Crystal; Theory; Remark; Barrier height for electrons going from the first layer to the second layer [eV]
interface of In0.0625Al0.9375As0.3125Sb0.6875 with gallium phosphide, coherently strained to (110)-oriented In0.75Al0.25As; ML-HSE06 + spin-orbit coupling; this method failed a lab check; -0.75
In0.8125Al0.1875As0.375P0.625/AlP0.6875Sb0.3125 on In0.375Al0.625As(001); ML-HSE06 + spin-orbit coupling; this method failed a lab check; 0.08
interface of InGaP (In content 31.25%) with aluminum phosphide, coherently strained to (001)-oriented GaAs; ML-HSE06 + spin-orbit coupling; this method failed a lab check; -0.55
In0.25Al0.0625Ga0.6875N/In0.0625Al0.9375N on ZnO(0001); ML-HSE06 + spin-orbit coupling; this method failed a lab check; 1.51
interface of In0.3125Ga0.6875As0.0625P0.9375 with InAlP (In content 68.75%), coherently strained to (001)-oriented In0.25Ga0.75As; ML-HSE06 + spin-orbit coupling; this method failed a lab check; 0.16
interface of AlAsP (P content 93.75%) with GaAsP (P content 37.5%), coherently strained to (001)-oriented GaAs; ML-HSE06 + spin-orbit coupling; this method failed a lab check; 0.52
Al0.375Ga0.625P0.4375Sb0.5625/AlP0.375Sb0.625 on InP(001); ML-HSE06 + spin-orbit coupling; this method failed a lab check; -0.11
interface of mercury selenide with In0.125Al0.3125Ga0.5625P0.875Sb0.125, coherently strained to (001)-oriented Ge; ML-HSE06 + spin-orbit coupling; this method failed a lab check; 1.30
interface of indium phosphide with AlAsP (P content 12.5%), coherently strained to (001)-oriented InP; ML-HSE06 + spin-orbit coupling; this method failed a lab check; 0.26
interface of In0.625Al0.25Ga0.125As with In0.125Ga0.875As0.125Sb0.875, coherently strained to (001)-oriented In0.625Al0.375As; ML-HSE06 + spin-orbit coupling; this method failed a lab check; 0.47
In0.625Ga0.375As0.3125Sb0.6875/InAs0.6875P0.3125 on GaSb(001); ML-HSE06 + spin-orbit coupling; this method failed a lab check; -0.28
Si0.53125Ge0.34375Sn0.125/Si0.9375Ge0.0625 on Si0.75Ge0.25(001); ML-HSE06 + spin-orbit coupling; this method failed a lab check; -0.19
interface of In0.1875Ga0.8125As0.75Sb0.25 with AlPSb (Sb content 6.25%), coherently strained to (001)-oriented GaAs; ML-HSE06 + spin-orbit coupling; this method failed a lab check; -0.20
interface of ZnSTe (Te content 87.5%) with AlAsSb (Sb content 12.5%), coherently strained to (001)-oriented InP; ML-HSE06 + spin-orbit coupling; this method failed a lab check; -0.48
interface of InAlSb (In content 43.75%) with InAlSb (In content 25%), coherently strained to (001)-oriented InAs; ML-HSE06 + spin-orbit coupling; this method failed a lab check; 0.02
interface of AlGaSb (Al content 81.25%) with InGaSb (In content 18.75%), coherently strained to (001)-oriented In0.25Ga0.75As; ML-HSE06 + spin-orbit coupling; this method failed a lab check; 0.00
interface of InAlAs (In content 50%) with aluminum antimonide, coherently strained to (110)-oriented InP; ML-HSE06 + spin-orbit coupling; this method failed a lab check; 0.26
interface of GeSn (Sn content 12.5%) with In0.1875Al0.8125As0.9375P0.0625, coherently strained to (001)-oriented Si0.625Ge0.375; ML-HSE06 + spin-orbit coupling; this method failed a lab check; 0.02
interface of Al0.3125Ga0.6875As0.25Sb0.75 with GaAsSb (Sb content 87.5%), coherently strained to (001)-oriented ZnTe; ML-HSE06 + spin-orbit coupling; this method failed a lab check; -0.16
GaAs0.375Sb0.625/GaAs0.9375Sb0.0625 on InAs0.875Sb0.125(001); ML-HSE06 + spin-orbit coupling; this method failed a lab check; -0.33
interface of Zn0.375Mg0.625S0.5Te0.5 with AlAsSb (Sb content 68.75%), coherently strained to (001)-oriented In0.25Al0.75Sb; ML-HSE06 + spin-orbit coupling; this method failed a lab check; -0.03
interface of InGaAs (In content 68.75%) with GaAsSb (Sb content 12.5%), coherently strained to (001)-oriented In0.3125Al0.6875As; ML-HSE06 + spin-orbit coupling; this method failed a lab check; 0.37
AlAs0.5P0.5/GaAs0.125P0.875 on GaP(001); ML-HSE06 + spin-orbit coupling; this method failed a lab check; 0.57
interface of Hg0.5625Mg0.4375Se0.1875Te0.8125 with cadmium telluride, coherently strained to (001)-oriented CdTe; ML-HSE06 + spin-orbit coupling; this method failed a lab check; 0.43
interface of SiGe (Ge content 84.375%) with SiGe (Ge content 96.875%), coherently strained to (001)-oriented Si; ML-HSE06 + spin-orbit coupling; this method failed a lab check; 0.06
interface of GaAsSb (Sb content 50%) with InAlSb (In content 43.75%), coherently strained to (001)-oriented AlSb; ML-HSE06 + spin-orbit coupling; this method failed a lab check; 0.98
interface of InAlAs (In content 25%) with ZnCdS (Zn content 43.75%), coherently strained to (001)-oriented GaAs; ML-HSE06 + spin-orbit coupling; this method failed a lab check; -0.59
interface of GaAsSb (Sb content 56.25%) with Cd0.125Mg0.875S0.9375Se0.0625, coherently strained to (001)-oriented InAs; ML-HSE06 + spin-orbit coupling; this method failed a lab check; 0.56
Zn0.5Cd0.5Se/In0.5625Al0.4375As on InAs0.5P0.5(001); ML-HSE06 + spin-orbit coupling; this method failed a lab check; 0.16
interface of InAlN (In content 12.5%) with In0.125Al0.75Ga0.125N, coherently strained to (0001)-oriented AlN; ML-HSE06 + spin-orbit coupling; this method failed a lab check; -0.16
interface of ZnCdSe (Zn content 31.25%) with In0.25Al0.5625Ga0.1875As, coherently strained to (001)-oriented InAs; ML-HSE06 + spin-orbit coupling; this method failed a lab check; 0.39
interface of AlGaAs (Al content 81.25%) with Hg0.1875Zn0.4375Mg0.375S0.0625Se0.5Te0.4375, coherently strained to (001)-oriented InP; ML-HSE06 + spin-orbit coupling; this method failed a lab check; -0.24